Estimates, from a fitted model

# ML-estimated volume modulus [GPa]; ML-estimated ΔH_f [eV/atom]; ML-estimated melting point [kelvin]; ML-estimated Young's modulus [gigapascals]; ML-estimated hardness [GPa]
EuAsPd, 72, -1.14, 1522, 90, 3.2
Tl₄RbBr₄Cl₃, 16.0, -1.12, 582, 18, 0.35
N₈Zr₇, 213, -1.88, 3144, 370, 18
Ti0.76V0.24, 106, -0.01, 1612, 90, 2.9
TaTbSi₂B₄, 183, -0.58, 2204, 310, 14
DySAu2, 99, -1.07, 1554, 72, 2.1
rubidium triiodide (RbI₃), 6.3, -0.86, 519, 10, 0.34
LaAs₅ (P6/mmm), 47.5, -0.58, 1183, 66, 3.3
CoV₁.₆Fe₀.₄Al₉, 123, -0.30, 1411, 190, 4.7
HoGdO3, 148, -3.86, 2519, 190, 6.9
FeRbO₄, 19.1, -1.13, 658, 21, 1.4
Cd2Si (Fm-3m), 63, 0.03, 859, 80, 3.1
MnRb₃Br₅, 14.5, -1.80, 772, 18, 0.33
PdEuO₃, 175, -2.01, 1691, 150, 8
Tb₀.₉₁S₀.₀₄Te₁.₉₆, 62, -1.31, 1601, 75, 2.0
AgInCr4O8, 186, -2.08, 2066, 160, 11